Calculated results with some random noise added

With approximate HSE06, we obtain for As_i migration in Si3N4 (trisilicon tetranitride) (P6_3/m) (β-phase, q = -1) an E_mig along [0 0 1] of 0.06 eV. With approximate HSE06, we obtain for the complex formed by substitutional fluorine on the oxygen site and an oxygen vacancy in θ-aluminium oxide (C2/m) an E(+/0) - E_VBM of 5.4 eV. Calculations on Ru_i migration in Sc2O3 (scandium(III) oxide) (Ia-3) (bixbyite, q = +1, unpaired electrons: 1) with approximate r²SCAN yield a 3D migration barrier of 1.77 eV. Calculations on the complex formed by substitutional aluminum on the boron site and a boron antisite on the nitrogen site in h-boron nitride with approximate HSE06 yield a pairing energy for neutral defects (positive if bound) of 0.8 eV. Calculations on the complex formed by substitutional gallium on the silicon site and substitutional hafnium on the silicon site in low quartz (silicon(IV) oxide) with approximate HSE06 (remark: Ga_Si–Hf_Si(-1) is lower with its parts further apart) yield a pairing energy for Ga_Si[-] + Hf_Si[0] → (Ga_Si–Hf_Si)[-] (positive if bound) of -0.26 eV. With approximate HSE06, we obtain for the complex formed by substitutional magnesium on the titanium site and a strontium vacancy in antiferrodistortive strontium titanium oxide (remark: sensitive to the host's soft mode; the perfect host can distort, which the reference lacks; the host may rearrange around Mg_Ti–v_Sr(0); the host may rearrange around Mg_Ti(0); the host may rearrange around v_Sr(0)) a pairing energy for Mg_Ti[0] + V_Sr[0] → (Mg_Ti–V_Sr)[0] (positive if bound) of 0.82 eV. With approximate r²SCAN, we obtain for Sb_i migration in ZnTe (zinc telluride) (q = +1) a 3D migration barrier of 0.6 eV. With approximate HSE06, we obtain for the complex formed by boron on a lattice site and bismuth on a lattice site in Si (elemental silicon) a pairing energy for B_Si[-] + Bi_Si[+] → (B_Si–Bi_Si)[0] (positive if bound) of 0.32 eV.